compound; space group; method; remark; predicted band gap [eV]
NaLiV₂Ag₄O₈; Pna2₁; ML-DFT-HSE06; -; 2.83
K₃ScS₄; Cmmm; ML-DFT-HSE06; -; 2.43
Ag₄CoGe₂S₇; C2; ML-DFT-HSE06; -; 2.03
EuMgCuSe₃; Cmcm; ML-DFT-HSE06; -; 0.00
Al₆AsP₅; P31m; ML-G0W0 with spin-orbit coupling; -; 2.65
Rb₂CaSnO₄; I4̄; ML-DFT-HSE06; -; 4.21
In₂Ti₃Te₆; P1̄; ML-DFT-HSE06; -; 0.05
Li₁₄Mn₂S₉; P3̄; ML-DFT-HSE06; -; 3.85
Sm₂Al₃BiSO₈; Imm2; ML-DFT-HSE06; 4f levels left out; 3.48
Pb₇Al₁₆SnTe₁₆Se₁₆; C2; ML-HSEsol; -; 1.97
CaSb₂I₈; C2/m; ML-DFT-HSE06; -; 2.38
Hf₇V₂AsO₂₁; P1; ML-DFT-HSE06; -; 2.65
La₃H₃I₂BrCl₃; R3m; ML-DFT-HSE06; -; 4.38
Cs₂UGaBr₂Cl₃; P2; ML-DFT-HSE06; -; 1.94
CaRu3O9; P21/m; ML-DFT-HSE06; -; 0.06
SnIrBr₅; P2₁; ML-DD-r2SCANH with spin-orbit coupling; -; 3.40
C₁₄H₁₈Te₃; P1; ML-DFT-HSE06; -; 2.17
Ac₂ONBr; I4̄m2; ML-DFT-HSE06; -; 1.99
Rb₂GeCl₆; Fm3̄m; ML-DFT-HSE06; -; 3.29
Ba₃NiSb₂O₆; P3̄m1; ML-DFT-HSE06; -; 0.00
KAgHfTe₃; Cm; ML-DFT-HSE06; -; 0.72
InAl₂N₃; P6₁; ML-DD-r2SCANH with spin-orbit coupling; -; 3.95
HgCd₂O₂(OH)Cl; C2/m; ML-G0W0 with spin-orbit coupling; -; 2.90
Sr₂CaTe₃Se₉; P2₁/c; ML-DFT-HSE06; -; 1.33